Crystal & Functional & Remark & Band offset VBM(film) − VBM(substrate) [eV] \\
\hline
As2Te3(001)/Rb3AuO(100) heterojunction & ML-r²SCAN+rVV10 with HSE06 band edges & - & 0.1 \\
cubic CdSe(111)A/As2Te3(001) heterojunction, fit 2 & ML-r²SCAN+rVV10 with HSE06 band edges & - & -0.5 \\
R-3m TlBiS2(10-14) on R-3m RbHoS2(0001) & ML-r²SCAN+rVV10 with HSE06 band edges & 4f levels left out & -0.5 \\
AlInN2(010) [wurtzite (10-10)]/Ag2O3(110) heterojunction & ML-r²SCAN+rVV10 with HSE06 band edges & - & 0.4 \\
I-42d SiO2(100) on C2/m Zn2V2O7(110) & ML-r²SCAN+rVV10 with HSE06 band edges & - & -1.0 \\
I-42d CdSnAs2(110) on I23 Bi12GeO20(100) & ML-r²SCAN+rVV10 with HSE06 band edges & - & 2.0 \\
InOF(101)/Zn3Mo2O9(001) heterojunction & ML-r²SCAN+rVV10 with HSE06 band edges & - & -0.7 \\
I4/mmm BaO2(001) on C2/c GdNbO4(010) & ML-r²SCAN+rVV10 with HSE06 band edges & 4f levels left out & 1.9 \\
Nd2O2S(01-11)/SrMg2Bi2(0001) heterojunction & ML-r²SCAN+rVV10 with HSE06 band edges & 4f levels left out & -3.1 \\
WSe2(0001)/PbBr2(101) heterojunction & ML-r²SCAN+rVV10 with HSE06 band edges & - & 2.2 \\
C2/m AlNbO4(001) on P-4m2 Ga2AsP(001) [zincblende (100)] & ML-r²SCAN+rVV10 with HSE06 band edges & - & -4.2 \\
ScBO3(10-11)/MgF2(101) heterojunction, fit 3 & ML-r²SCAN+rVV10 with HSE06 band edges & - & 2.5 \\